Estimates, from a fitted model

Columns: ML-estimated ΔH_f [eV per atom]; ML-estimated shear modulus [GPa]; ML-estimated volume per atom [Å³/atom]; ML-estimated polycrystalline bulk modulus [GPa]; ML-estimated T_m [K]
Nd2Tm4Ge2O13 -3.42 69 13.2 157 2166
Cs2.2K0.8Sb -0.55 6.2 45 13.6 814
SmOF -4.18 65 14.2 131 2456
Tb4TmAl18Co7 -0.54 77 16.2 110 1508
NdAl0.83Ni4.17 -0.45 57 14.5 132 1526
GeCu8Te6 [F-43m] -0.15 22.4 22 58 1112
BrCo3O4 -1.06 39.0 12.6 88 1399
Mn5Bi3 -0.02 19.5 22 41.9 1067